These calculated values have been blurred a little, so none is exact

approximate HSE06 predicts that the Mo vacancy immediately neighbouring the Ta-on-Mo substitution in bulk 2H-MoS2 (remark: Ta_Mo–v_Mo(-3) may not be converged) has a reaction energy gain for Ta_Mo(-1) + v_Mo(-2) → Ta_Mo–v_Mo(-3) of -0.48 eV. approximate HSE06 predicts that the 1NN complex of Nb at a site normally held by Zr with Mg at a site normally held by Zr in m-ZrO2 has a binding energy (attraction positive) for Mg_Zr(-2) + Nb_Zr(0) → Mg_Zr–Nb_Zr(-2) of 0.04 eV.